Machine-learning estimates, not calculations

wurtzite ZnO in P63mc, F on O's site next to N on O's site
functional: estimated DFT-HSE06
binding energy (positive if they attract) (between neutral defects): 1.72 eV

diamond cubic Si, Ni interstitial next to substitutional P (Ni_i–P_Si)
functional: ML-estimated DFT-HSE06
binding energy (positive if they attract) (P_Si(+1) + Ni_i(0) → P_Si–Ni_i(+1)): -0.08 eV

β-N4Si3, O at the N position next to Ga at the Si position (ON–GaSi)
functional: estimated DFT-HSE06
binding energy (positive if they attract) (Ga_Si(-1) + O_N(+1) → Ga_Si–O_N(0)): 1.26 eV

alpha-quartz GeO2 in #152, Ta at the Ge position next to Hf at the Ge position (TaGe–HfGe)
functional: ML-estimated DFT-HSE06
binding energy (positive if they attract) (Hf_Ge(0) + Ta_Ge(0) → Hf_Ge–Ta_Ge(0)): 0.3 eV

wurtzite AlN in #186, S at the N position next to As at the Al position (SN–AsAl)
functional: ML-estimated DFT-HSE06
binding energy (positive if they attract) (between neutral defects): 1.69 eV

4H-CSi, C vacancy next to Au at the C position (VC–AuC)
functional: ML-estimated DFT-HSE06
binding energy (positive if they attract) (Au_C(-1) + v_C(0) → Au_C–v_C(-1)): 2.84 eV

alpha-Al2O3 in #167, Y at the Al position next to Nb at the Al position (YAl–NbAl)
functional: ML-DFT-HSE06
binding energy (positive if they attract) (Nb_Al(0) + Y_Al(0) → Nb_Al–Y_Al(0)): 0.31 eV

tungstenite (S2W) in #194, N interstitial next to In at the W position (N_i–In_W)
functional: ML-predicted DFT-HSE06
binding energy (positive if they attract) (In_W(-1) + N_i(0) → In_W–N_i(-1)): 0.95 eV

bixbyite In2O3, Na interstitial next to an In vacancy (Na_i–V_In)
functional: ML-predicted DFT-HSE06
binding energy (positive if they attract) (between neutral defects): 1.73 eV

C in Fd-3m, Si on C's site next to Te on C's site
functional: estimated DFT-HSE06
binding energy (positive if they attract) (Si_C(0) + Te_C(+1) → Si_C–Te_C(+1)): -1.08 eV

monoclinic Ga2O3, Fe interstitial next to a C interstitial (Fe_i–C_i)
functional: surrogate DFT-HSE06
binding energy (positive if they attract) (C_i(+1) + Fe_i(+1) → C_i–Fe_i(+2)): 0 eV

α-quartz O2Si, K interstitial next to a Cu interstitial (K_i–Cu_i)
functional: ML-DFT-HSE06
binding energy (positive if they attract) (between neutral defects): 4.17 eV